Surrogate-model predictions

1. Pm-3m ZrRu(111) covered by I4/mmm MoSi2(001): estimated r2SCAN+rVV10 interfacial work of separation 4.8 J m-2